Every entry in this file is a machine-learned estimate of what the listed functional would return, not a calculated or measured result. Some random noise has been added.

The surrogate HSE06 value of the binding energy (positive if they attract) (between neutral defects) for Si on Sb's site next to Si on Sb's site in zinc-blende GaSb (F-43m) is 0.1 eV.
Within surrogate r2SCAN, the work of separation (relaxed separated slabs minus the joined interface, per unit area, with the impurity on its preferred side) for the Au(111)/PdCoO2(01-12) boundary decorated with 11.6 atoms/nm² of F (remark: not checked against measurements) comes to about 1.4 J m-2.
If surrogate r2SCAN is used for an extra N atom between lattice sites at the Ge(110) face beneath a layer of Hf3Ge2 (remark: an idealized interface), the resulting interfacial segregation energy is -4.2 eV.
The surrogate HSE06 value of the binding energy (positive if they attract) (between neutral defects) for a vacancy of P next to Nb on Ga's site in zinc-blende GaP (F-43m) is about 1.5 eV.
